ML estimates for real and hypothetical materials (not calculations).

At the ML-r²SCAN level, BLiO$_{2}$ in #14 shows an energy spacing of the two uppermost valence bands of 0.00 eV.